Output of a DFT surrogate for known or invented materials (not calculations).

the junction between Si0.9375Ge0.0625 and Si0.8125Ge0.1875 on a (001) Si substrate was studied in ML-HSE06 with spin–orbit coupling (remark: this method failed a lab check), where its CBO (second layer − the first layer) equals 0.04 eV.

the junction between In0.5Ga0.5As and InAs on a (001) InP substrate was studied in ML-HSE06 with spin–orbit coupling (remark: this method failed a lab check), where its CBO (second layer − the first layer) equals -0.19 eV.

Within ML-HSE06 with spin–orbit coupling, In0.25Al0.0625Ga0.6875Sb/Al0.75Ga0.25Sb on AlAs0.375Sb0.625(001) (remark: this method failed a lab check) is found to have a CBO (second layer − the first layer) of 0.22 eV.

Al0.375Ga0.625As/In0.125Ga0.875As0.75P0.25 on GaP(001) was studied in ML-HSE06 with spin–orbit coupling (remark: this method failed a lab check), where its CBO (second layer − the first layer) equals -0.01 eV.